Machine-learning estimates, not calculations

| crystal | theory | remark | ideal work of separation [J m⁻²] |
|---|---|---|---|
| hexagonal YB2(10-11) on trigonal CaZn2As2(0001) | surrogate r²SCAN+rVV10 | this method failed a lab check: work of separation | 1.59 |